Surrogate-model predictions

| Compound | Symmetry | System | Functional | Migration barrier [eV] |
|---|---|---|---|---|
| TaLiO3 | R3c | diffusion of oxygen-site sulfur via oxygen vacancies, rhombohedral, +2 charge state | ML-estimated r²SCAN | 2.02 |
| BAs | F-43m | Be migration by the interstitial mechanism, zinc-blende, charge +2 | estimated r²SCAN | 1.03 |
| GeO2 | P42/mnm | As migration by the interstitial mechanism, rutile, charge -1 | ML-HSE06 | 0.96 |
| ZnS | F-43m | migration of the germanium interstitial, zinc-blende, neutral | ML-r²SCAN | 0.78 |
| GaN | P63mc | Mn migration by the interstitial mechanism, wurtzite, charge +1 | surrogate r²SCAN | 1.22 |
| SiC | F-43m | diffusion of carbon-site bismuth via carbon vacancies, 3C, neutral | estimated HSE06 | 5.66 |
| AlN | P63mc | Sb migration by the interstitial mechanism, wurtzite, charge +3 | ML-r²SCAN | 1.96 |
| ZnSe | F-43m | W migration by the vacancy mechanism, zinc-blende, on Zn's site, paired with a vacancy of Zn, charge +2 | ML-estimated r²SCAN | 1.98 |
| Ga2O3 | C2/m | migration of the hydrogen interstitial, β-phase, -1 charge state | ML-estimated r²SCAN | 0.96 |
| ZnO | - | migration of the bismuth interstitial, +5 charge state | ML-predicted HSE06 | 1.99 |
| CaF2 | Fm-3m | diffusion of calcium-site zirconium via calcium vacancies, fluorite-type, -2 charge state | ML-r²SCAN | 2.36 |
| ZrO2 | P42/nmc | diffusion of zirconium-site strontium via zirconium vacancies, tetragonal, -6 charge state | estimated HSE06 | 2.98 |
| InP | - | migration of the zirconium interstitial, +1 charge state | ML-r²SCAN | 1.73 |
| Al2O3 | R-3c | diffusion of aluminum-site antimony via aluminum vacancies, corundum, -3 charge state | ML-r²SCAN | 2.63 |
| SrTiO3 | I4/mcm | P migration by the interstitial mechanism, tetragonal, charge +3 | estimated r²SCAN | 1.07 |
| Ir | - | diffusion of iridium-site palladium via iridium vacancies | ML-predicted r²SCAN | 2.48 |
| In2O3 | Ia-3 | migration of the silicon interstitial, bixbyite, neutral | ML-predicted HSE06 | 1.51 |
| Y2O3 | Ia-3 | migration of the sulfur interstitial, bixbyite, neutral | surrogate HSE06 | 1.27 |
| Al5Y3O12 | Ia-3d | migration of the gallium interstitial, garnet, -1 charge state | ML-predicted HSE06 | 0.69 |
| NiSi2 | Fm-3m | diffusion of nickel-site germanium via nickel vacancies, fluorite-type | ML-estimated r²SCAN | 3.35 |
| HfO2 | P21/c | B migration by the interstitial mechanism, monoclinic, charge +1 | ML-estimated r²SCAN | 1.26 |
| TiO2 | P42/mnm | migration of the phosphorus interstitial, rutile, -1 charge state | ML-predicted r²SCAN | 1.21 |
| C | Fd-3m | diffusion of carbon-site tungsten via carbon vacancies, diamond-cubic, neutral | ML-estimated HSE06 | 8.52 |
| GaAs | - | migration of the palladium interstitial, neutral | ML-r²SCAN | 0.33 |